Approximate values from a learned model for materials that may not exist (not simulated directly):

Calculations on KNaTiF6 (P42) with ML-HSE06 yield a clamped-ion polarisability of 8.1 Å³ per formula unit.
Calculations on the Ca(110)/hexagonal MoTe2(0001) interface with ML-r2SCAN+rVV10 with HSE06 band edges (remark: this method failed a lab check) yield a p-type Schottky barrier of 0.84 eV.
With ML-r²SCAN, we obtain for Ca3Y3V2Te6 (Pm-3m, cubic) an absolute spin polarisation at the Fermi level of 13.0 %.
Calculations on MgSc2Ni3 (P4/mmm, tetragonal) with ML-r²SCAN yield an interband ε2 averaged over 800–2500 nm of 19.6.
With ML-PBEsol+U, we obtain for Sr3Ti2V5O15 (C2221, orthorhombic) a magnitude of dh of 0.43 pC/N.
With ML-r²SCAN, we obtain for V2FeTi3O8 (R-3m, rhombohedral) a maximum local moment m_max of 3.42 μ_B.
Calculations on Al5Ga5Sb6As4 (I-42d, tetragonal) with ML-r2SCAN+rVV10 and r2SCAN yield a (k_t²)_max of 0.16 %.
With ML-r²SCAN, we obtain for SrLaPd2As2 (P-3m1, trigonal) a Debye-averaged speed of sound of 2.57 km/s.